crystal  space group  functional  remark  result
Tm2O2S(0001) deposited on WSe2(0001)  -  ML-r2SCAN+rVV10 with HSE06 band edges  4f levels left out  valence offset (film less substrate) -0.78 eV
B4BaHN5  C2/m  ML-r2SCAN meta-GGA  -  mean electron effective mass 0.76 electron masses
trigonal SiO2(01-11)/RbTbS2(10-14)  -  ML-r2SCAN+rVV10  this method failed a lab check  work of separation 1.15 J/m²
CaAlSiH  P3m1  ML-r2SCAN meta-GGA  -  static dielectric constant 21.0